Machine-learning estimates, not calculations

Compound	Method	Ideal work of separation [J m⁻²]
NbIr₃ (100) with a Cr₃C₂ (100) overlayer	ML-r²SCAN+rVV10	5.7